Estimated by a model fitted to DFT

ML-predicted r²SCAN+rVV10 gives In (001) on top of Hf₂Te (001) a work of interfacial separation of 1.05 J m⁻². ML-predicted r²SCAN+rVV10 gives Pmc21 AlGaN2(100) [wurtzite (11-20)] on Pnma NdGaO3(100) a work of interfacial separation of 2.4 J m⁻². ML-predicted r²SCAN+rVV10 gives P3121 GaPO4(10-12) on P2/c MgWO4(010) a work of interfacial separation of 1.1 J m⁻². ML-predicted r²SCAN+rVV10 predicts that the Ru (0001)–CeO₂ (111) interface (remark: this method failed a lab check: a work of adhesion's change between two substrates) has a work of separation (WoS) of 1.76 J m⁻². ML-predicted r²SCAN+rVV10 predicts that Y₄C₅ (010) on top of hexagonal ZnS (101̄0) (remark: this method failed a lab check: work of separation) has a work of interfacial separation of 1.76 J m⁻². ML-predicted r²SCAN+rVV10 predicts that Cmcm LaRh(010) on Fm-3m Rb2O(111) (remark: this method failed a lab check: work of separation) has a work of interfacial separation of 0.67 J m⁻². ML-predicted r²SCAN+rVV10 gives the Sr (001)–AlF₃ (112̄0) interface (remark: this method failed a lab check: a work of adhesion's change between two substrates) a work of separation (WoS) of 0.62 J m⁻². ML-predicted r²SCAN+rVV10 predicts that P (010) on top of Na₃OCl (110) has a work of interfacial separation of 0.44 J m⁻². ML-predicted r²SCAN+rVV10 gives SrAg₅ (0001) on top of Hf₃Al₃C₅ (0001) a work of interfacial separation of 2.52 J m⁻². ML-predicted r²SCAN+rVV10 predicts that Fm-3m CrN(100) on Pnma SrSnO3(010) has a work of interfacial separation of 2.87 J m⁻². ML-predicted r²SCAN+rVV10 gives Ti₂O₃ (0001) on top of Ni₃Ge (111) a work of interfacial separation of 2.66 J m⁻². ML-predicted r²SCAN+rVV10 gives CdZnTe₂ (112) [zincblende (110)] on top of Zn₂SnO₄ (001) [spinel (100)] a work of interfacial separation of 0.8 J m⁻².